Estimates for ideal, clean interfaces

Task: estimate the ML-predicted r²SCAN+rVV10 result for β-ZrMo$_{2}$O$_{8}$ (20$\bar{1}$)/cubic Si (111).
Answer: ideal work of separation (W$_{sep}$) 2.3 J/m^2

Task: estimate the ML-predicted r²SCAN+rVV10 result for fcc Cu (110)/tetragonal Mo$_{2}$B (001).
Answer: ideal work of separation (W$_{sep}$) 3.9 J/m^2

Task: estimate the ML-predicted r²SCAN+rVV10 result for Cmcm YGe3(010) on I41/amd Sn(110).
Answer: ideal work of separation (W$_{sep}$) 1.7 J/m^2

Q: What does ML-predicted r²SCAN+rVV10 give for rhombohedral Ba$_{3}$As$_{2}$O$_{8}$ (0001)/rhombohedral Sb$_{2}$Te$_{3}$ (0001)?
A: The ideal work of separation (W$_{sep}$) is 0.3 J/m^2.

Task: estimate the ML-predicted r²SCAN+rVV10 result for hexagonal Ti (0001)/tetragonal PtS (110) (remark: this method failed a lab check: work of separation).
Answer: ideal work of separation (W$_{sep}$) 4.1 J/m^2

Q: What does ML-predicted r²SCAN+rVV10 give for the Zr-terminated aluminium diboride-type ZrB$_{2}$ (0001)–Rh (111) interface (remark: this method has passed no lab check, and failed one on pairs that react)?
A: The separation work is 5.7 J/m^2.

Task: estimate the ML-predicted r²SCAN+rVV10 result for hexagonal Re (0001)/rhombohedral MoS$_{2}$ (0001) (remark: this method failed a lab check: work of separation).
Answer: ideal work of separation (W$_{sep}$) 1.6 J/m^2

Q: What does ML-predicted r²SCAN+rVV10 give for orthorhombic HfSi (001)/β-KBiS$_{2}$ (11$\bar{2}$0) (remark: this method failed a lab check: work of separation)?
A: The ideal work of separation (W$_{sep}$) is 1.2 J/m^2.

Task: estimate the ML-predicted r²SCAN+rVV10 result for rutile IrO$_{2}$ (100)/tetragonal Ta$_{3}$B$_{2}$ (100).
Answer: ideal work of separation (W$_{sep}$) 4.8 J/m^2

Q: What does ML-predicted r²SCAN+rVV10 give for tetragonal WB (001)/tetragonal ZnP$_{2}$ (001) (remark: this method failed a lab check: work of separation)?
A: The ideal work of separation (W$_{sep}$) is 1.8 J/m^2.

Task: estimate the ML-predicted r²SCAN+rVV10 result for the rhombohedral perovskite-type LaAlO$_{3}$ (11$\bar{2}$0)–Pt (111) interface (remark: this method failed a lab check: a work of adhesion's change between two substrates).
Answer: separation work 1.3 J/m^2

Task: estimate the ML-predicted r²SCAN+rVV10 result for cubic Si (111)/rhombohedral KNdTe$_{2}$ (0001).
Answer: ideal work of separation (W$_{sep}$) 0.4 J/m^2